Within ML-r2SCAN, the (100) surface of tetragonal strontium zirconium trioxide (SrZrO$_3$) (I4/mcm, No. 140) is found to have an adsorption energy of F by r2SCAN of 0.04 eV.

The (100) surface of PtIr4 (C2/m) was studied in ML-RPBE, where its adsorption energy of H by RPBE equals -0.47 eV.